ML estimates for possibly hypothetical materials:

La3P5O12 [I-43m] by ML-r2SCAN meta-GGA → electron effective mass 6.8 m_e
C7H13N3 [P-1] by ML-r2SCAN+rVV10 → electron effective mass 3.3 m_e
C2F14TiW [Cmcm] by ML-r2SCAN+U → electron effective mass 31 m_e
H24C11N8O3 [I41/a] by ML-r2SCAN+rVV10 → electron effective mass 4.0 m_e
Ca6MgO12Sb2 [C2/m] by ML-r2SCAN meta-GGA → electron effective mass 0.49 m_e
F7Ga7O9Pb [P2] by ML-r2SCAN+rVV10 → electron effective mass 0.36 m_e
EuF6Na3 [R3] by ML-r2SCAN+rVV10 → electron effective mass 40 m_e
AgCdPaS4 [Imma] by ML-r2SCAN meta-GGA → electron effective mass 4.6 m_e